Estimates, from a fitted model

Columns: ML-estimated band gap [eV]; ML-estimated bulk modulus [GPa]; ML-estimated formation enthalpy [eV per atom]; ML-estimated melting point [kelvins]
Zr1.86Ag0.25Cu0.75S4 = 1.20 89 -1.47 1600
B0.96Ga0.04N = 5.66 214 -1.28 1800
K1.64Dy2Li2.36S5 = 2.97 42.1 -1.91 1500
AgHg2Ga0.8Al0.2Se4 = 0.74 50 -0.39 1100
AlAs0.99P0.01 = 2.17 74 -0.60 1900
O14P3PbTl9 = 2.99 27.3 -1.59 900
Ca7H10O16Si2 = 6.25 62 -2.43 1200
Cs2BaLa2In12Te23 = 1.10 21.7 -0.74 1100